Estimates for ideal, clean interfaces

film of Be(0001) on ZnO(0001)A / ML-predicted r²SCAN+rVV10 (remark: this method failed a lab check: work of separation) / work of separation 2.56 J/m²